Among its properties, FeZrCaCl8 has an ML-estimated bandgap of 2.88 electron-volts.